Estimates, from a fitted model

Columns: ML-estimated elastic stiffness constant C44 [GPa]; ML-estimated Debye temperature [K]; ML-estimated room-temperature thermal conductivity [W/(cm K)]
Cr₁.₈Sc₀.₂O₃ 130 702 0.077
Ti(WO₄)₂ 29 336 0.0370
Zn₀.₈Mn₀.₂O 40 398 0.106
Ba₀.₈₆₃₃Eu₀.₀₂₆₇Ir₄P₁₂ 90 390 0.078
Mn1.52V0.48O3 46 443 0.0277
Cs₂CaMoF₈ 16 258 0.0123
Al₀.₂₂Sc₀.₇₈N (space group P6₃mc) 140 790 0.084
Nb1.28Mn1.72 90 399 0.069
YbI₁₂ 5.4 89.1 0.0060
Tb₂Si₂HgO₈ 44 388 0.0237
Ag₀.₉₅Co₀.₀₅ 42 225 1.52
AlO₃ 100 839 0.124
YbTe₁₂ 14 144 0.051
Cs₆InTe₄Cl 5.8 110 0.00398
Nb3.5Ru0.5N4.6O0.48 130 561 0.109
Ti₀.₉₈Lu₀.₀₂B₁.₉₇ 260 1177 1.06
CoBr (space group I4/mmm) 8 171 0.0309
Na₃SrCoRh 7.5 179 0.207
Nb₀.₈Mo₀.₂ 30 290 0.50
KCaF3 21 419 0.0444
Al₈Mn₄Sm 70 485 0.119
PbMg₀.₁Nb₀.₉O₃ 51 317 0.0129
Zn₄OF₆ 40 390 0.0326
Eu0.9V0.1 14 122 0.0117